A fitted model's guesses for materials that may not exist.

Crystal  Method  Remark  Predicted band gap energy by the Tauc method [eV]
a-Si0.74B0.2La0.06O1.87  ML-r2SCAN with HSE06's shift  a learned potential made the glass; this method failed a lab check  6.97
amorphous Si61Nb20La19 oxide  ML-r2SCAN with HSE06's shift  a learned potential made the glass; this method failed a lab check  4.81
amorphous W63Ti29Al8 oxide  ML-r2SCAN with HSE06's shift  a learned potential made the glass; this method failed a lab check  4.08
amorphous Hf88Al12 oxynitride with 32% N  ML-r2SCAN with HSE06's shift  a learned potential made the glass; this method failed a lab check  3.67